Compound & Space group & System & Functional & Remark & Result \\
\hline
Co$_{10}$Ni$_6$Zr$_9$ & P$\bar{3}$ & - & ML-r2SCAN & - & predicted band gap 0.0 eV \\
FK$_5$O$_{13}$Sc$_2$Si$_4$ & P2$_1$/m & K vacancy defect (Vac$_\text{K}$), optimal growth conditions for forming the defect & ML-r2SCAN with HSE06 band edges & further charges may be stable & formation energy with Fermi level in mid gap -0.4 eV \\
NaBa7Bi4Sc4O24 & P-43m & - & ML-r2SCAN & - & shear modulus 80 GPa \\
MnO$_8$V$_2$Zn & C2/m & - & ML-r2SCAN+U & - & bulk modulus 90 GPa \\